* BiMnF6 (space group R-3, #148): ML-hybrid DFT (HSE06) estimated energy band gap 2.84 eV
* C4H10N2O10Zn (space group C2/c, #15): ML-r2SCAN+rVV10 electron band mass 10.5 m_e
* amorphous Al21.3Ti18.9O40.1N19.7: ML-r2SCAN+rVV10 (remark: a learned potential made the glass) density (d) 3.66 g/cm^3
* AlGaAs2(110) contacted by Ba: ML-DFT (r2SCAN) interface energy per unit area -1.78 J m-2
* Ti4Os3Be (space group P4/mmm, #123): ML-DFT (r2SCAN) estimated energy band gap 0.00 eV
* amorphous Zn17.7W9.4Ge9O63.9: ML-r2SCAN with HSE06's shift (remark: a learned potential made the glass; this method failed a lab check) estimated band gap energy by the Tauc method 4.18 eV
* AlTa3O9 (space group P-3c1, #165): ML-DFT (r2SCAN) estimated energy band gap 4.47 eV
* ZnTe(110) contacted by ZrNi2Ga: ML-r2SCAN with HSE06 band edges (remark: this method failed a lab check) Φ_Bn 0.90 eV